Approximate values: calculated results with some random noise added.

Modelling Pt<sub>i</sub> migration in indium oxide (In<sub>2</sub>O<sub>3</sub>) (Ia-3, cubic, bixbyite, +2 charge state) (remark: r2SCAN's barrier changed by +0.32 eV from the smaller supercell to the larger, so it may not be converged in the cell's size) with approximate HSE06, one finds that the migration barrier (in all three dimensions) is 1.04 eV.
The approximate r2SCAN number for the migration barrier (in all three dimensions) of Ti<sub>i</sub> migration in gallium phosphide (GaP) (F-43m, cubic, zinc-blende, +1 charge state, unpaired electrons: 3) is 2.08 eV.
What does approximate r2SCAN give for the migration barrier (in all three dimensions) of v<sub>Ca</sub>-mediated In<sub>Ca</sub> diffusion in calcium fluoride (CaF<sub>2</sub>) (Fm-3m, cubic, fluorite-type, -1 charge state)? about 2.8 eV.
Within the approximate HSE06 approximation, the migration barrier (in all three dimensions) for interstitial vanadium diffusion in aluminum arsenide (AlAs) (F-43m, cubic, zinc-blende, +2 charge state, unpaired electrons: 3) takes the value about 2.13 eV.
The migration barrier (in all three dimensions) obtained with approximate HSE06 for Si<sub>i</sub> migration in lithium tantalate (LiTaO<sub>3</sub>) (R3c, rhombohedral, rhombohedral, +2 charge state) is 2.88 eV.
We report the approximate r2SCAN migration barrier (within the (0 0 1) plane) for B migration by the interstitial mechanism in YOF (R-3m, rhombohedral, charge -1) (remark: At the lowest form the closed shell isn't the lowest electronic state) as 0.9 eV.
The approximate HSE06 migration barrier (along [0 0 1]) for Br migration by the interstitial mechanism in HfSiO4 (I41/amd, zircon-type, charge -1) (remark: In r2SCAN a form with the displaced host atom further from the guest, or the host further rearranged, lies up to 1.1 eV below the lowest compact form) is 0.15 eV.
We consider v<sub>P</sub>-mediated As<sub>P</sub> diffusion in indium phosphide (InP) (F-43m, cubic, zinc-blende, -1 charge state), for which the approximate HSE06 migration barrier (in all three dimensions) is 2.58 eV.
Note that the approximate r2SCAN migration barrier (within the (0 0 1) plane) for S migration by the vacancy mechanism in BeO (P63mc, wurtzite, on O's site, paired with a vacancy of O, charge 0) (remark: At the highest saddle the closed shell isn't the lowest electronic state) is about 4.94 eV.
Q: What is the approximate r2SCAN migration barrier (within the (0 0 1) plane) for Hf<sub>i</sub> migration in silicon carbide (SiC) (P6<sub>3</sub>mc, hexagonal, 4H, neutral) (remark: The lowest form's or the saddle's largest moves, in the smaller cell and then in HSE06, add up to over 0.8 Å, so HSE06's value is less sure)? A: 2.36 eV.
Turning to Cl migration by the vacancy mechanism in BeO (P63mc, wurtzite, on O's site, paired with a vacancy of O, charge +3) (remark: The guest and the vacancy have formal charges of one sign, so they may repel, and be kept together only by the definition), the approximate r2SCAN migration barrier (within the (0 0 1) plane) amounts to 2.32 eV.
Evaluating the migration barrier (in all three dimensions) for Sb<sub>i</sub> migration in calcium fluoride (CaF<sub>2</sub>) (Fm-3m, cubic, fluorite-type, +3 charge state) (remark: 4 of the search's elastic bands or relaxations gave no result, which could hide a lower path; r2SCAN's barrier changed by -0.60 eV from the smaller supercell to the larger, so it may not be converged in the cell's size) with approximate HSE06 gives 1.6 eV.
Q: What is the approximate r2SCAN migration barrier (in all three dimensions) for v<sub>Nb</sub>-mediated Sn<sub>Nb</sub> diffusion in niobium (Nb) (Im-3m, cubic, bcc)? A: 1.36 eV.
Within the approximate r2SCAN approximation, the migration barrier (in all three dimensions) for v<sub>Ta</sub>-mediated Pd<sub>Ta</sub> diffusion in tantalum (Ta) (Im-3m, cubic, bcc) takes the value about 1.5 eV.
The approximate HSE06 functional places the migration barrier (within the (0 0 1) plane) for Ag<sub>i</sub> migration in aluminum nitride (AlN) (P6<sub>3</sub>mc, hexagonal, wurtzite, +1 charge state) at about 0.7 eV.
Approximate HSE06 | Zr<sub>i</sub> migration in indium phosphide (InP) (F-43m, cubic, zinc-blende, +4 charge state) | migration barrier (in all three dimensions) | 2.8 eV
Approximate r2SCAN migration barrier (along [0 0 1]) for Sn<sub>i</sub> migration in hafnium silicate (HfSiO<sub>4</sub>) (I4<sub>1</sub>/amd, tetragonal, zircon-type, +4 charge state): about 1.0 eV.
